Surrogate-model predictions

formula; theory; remark; result
film of Ba(110) on HfSi2(111) (C49 structure); ML-r²SCAN+rVV10; this method has passed no lab check, and failed one on pairs that react; work of interfacial separation per unit area 1.89 J/m^2
Hf(0001) on BaF2(111) (fluorite structure); ML-r²SCAN+rVV10; this method failed a lab check: a work of adhesion's change between two substrates; work of interfacial separation per unit area 0.84 J/m^2
Fm-3m Pb(100) on Fd-3m HfW2(111); ML-r²SCAN+rVV10; -; interface separation energy 2.84 J/m^2
hexagonal Sr(10-10) with an orthorhombic HfGe2(010) overlayer; ML-r²SCAN+rVV10; -; interface separation energy 2.15 J/m^2
cubic K(111) with a cubic ScNi2(111) overlayer; ML-r²SCAN+rVV10; -; interface separation energy 1.11 J/m^2
film of Rh(111) on C(110) (diamond structure); ML-r²SCAN+rVV10; this method failed its lab check; work of interfacial separation per unit area 5.02 J/m^2
film of V(110) on RuB2(210) (ruthenium diboride structure); ML-r²SCAN+rVV10; this method has passed no lab check, and failed one on pairs that react; work of interfacial separation per unit area 5.3 J/m^2
I4/mmm NbGa3(001) on P63/mmc Ru(10-11); ML-r²SCAN+rVV10; -; interface separation energy 4.82 J/m^2
film of Al3Sc(111) on B-terminated YB2(0001) (aluminium diboride structure); ML-r²SCAN+rVV10; this method has passed no lab check, and failed one on pairs that react; work of interfacial separation per unit area 4.34 J/m^2
film of CoAl(110) on ZnWO4(010) (wolframite structure); ML-r²SCAN+rVV10; this method failed a lab check: a work of adhesion's change between two substrates; work of interfacial separation per unit area 1.25 J/m^2
film of Mg(0001) on ScB2(10−11) (aluminium diboride structure); ML-r²SCAN+rVV10; this method has passed no lab check, and failed one on pairs that react; work of interfacial separation per unit area 1.77 J/m^2
cubic HgF2(110) with a rhombohedral KHoS2(10-14) overlayer; ML-r²SCAN+rVV10; -; interface separation energy 1.42 J/m^2
orthorhombic BaH2(100) with a trigonal MgI2(01-11) overlayer; ML-r²SCAN+rVV10; -; interface separation energy 0.79 J/m^2
film of Mg(0001) on ZnF2(100) (rutile structure); ML-r²SCAN+rVV10; this method has passed no lab check, and failed one on pairs that react; work of interfacial separation per unit area 1.3 J/m^2
Pnma YCuS2(101) on Pnma SrCaGe(001); ML-r²SCAN+rVV10; -; interface separation energy 1.09 J/m^2
tetragonal K2UO4(001) with a cubic BaF2(111) overlayer; ML-r²SCAN+rVV10; -; interface separation energy 0.26 J/m^2
hexagonal ScB2(10-11) with an orthorhombic RuB2(100) overlayer; ML-r²SCAN+rVV10; -; interface separation energy 3.54 J/m^2
monoclinic Sr2B2O5(001) with a hexagonal Zr5Si3(10-10) overlayer; ML-r²SCAN+rVV10; this method failed a lab check: work of separation; interface separation energy 1.63 J/m^2
Im-3m Li(100) on Pnma SrCaSn(100); ML-r²SCAN+rVV10; this method failed a lab check: work of separation; interface separation energy 0.91 J/m^2
cubic Ir(111) with a cubic Co2MnAl(100) overlayer; ML-r²SCAN+rVV10; -; interface separation energy 5.58 J/m^2
F-43m BeTe(100) on Pm-3m SrZrO3(100); ML-r²SCAN+rVV10; -; interface separation energy 1.88 J/m^2
cubic TbTe(100) with a monoclinic Nb6C5(11-1) overlayer; ML-r²SCAN+rVV10; -; interface separation energy 1.71 J/m^2
P63/mmc WB2(10-12) on P63mc AlN(10-10); ML-r²SCAN+rVV10; this method failed a lab check: work of separation; interface separation energy 2.07 J/m^2
cubic PtAl(110) with a tetragonal NbP(001) overlayer; ML-r²SCAN+rVV10; -; interface separation energy 4.01 J/m^2
hexagonal BaAg5(11-21) with a cubic ScB12(100) overlayer; ML-r²SCAN+rVV10; -; interface separation energy 1.96 J/m^2
cubic LaTe(100) with an orthorhombic Ag3Sn(021) overlayer; ML-r²SCAN+rVV10; -; interface separation energy 1.29 J/m^2
cubic ZnSe(100) with a cubic LaSe(100) overlayer; ML-r²SCAN+rVV10; this method failed a lab check: work of separation; interface separation energy 0.99 J/m^2
film of V(110) on MgF2(101) (rutile structure); ML-r²SCAN+rVV10; this method failed a lab check: a work of adhesion's change between two substrates; work of interfacial separation per unit area 0.94 J/m^2
monoclinic MgWO4(110) with a cubic ScNiSb(110) overlayer; ML-r²SCAN+rVV10; -; interface separation energy 1.02 J/m^2
film of Sn(100) on LaAlO3(11−20) (rhombohedral perovskite structure); ML-r²SCAN+rVV10; this method failed a lab check: a work of adhesion's change between two substrates; work of interfacial separation per unit area 0.67 J/m^2
tetragonal Ta5Ge3(110) with a cubic V3Sn(100) overlayer; ML-r²SCAN+rVV10; -; interface separation energy 4.14 J/m^2
P4/mmm K2PtCl4(001) on Pnma LaBO3(101); ML-r²SCAN+rVV10; -; interface separation energy 0.44 J/m^2